Surrogate-model predictions for real and hypothetical materials (not calculations):

## Pb1 S4 Sr2 (space group R3̄m, #166), evaluated at temperature T = 300 K
ML-r²SCAN+rVV10 results
isotopically pure lattice thermal conductivity: 2.73 W/(m K)

## Sb (space group R-3m), dilute Ru solute
ML-r²SCAN+rVV10 results
heat of solution from its element: 1.32 eV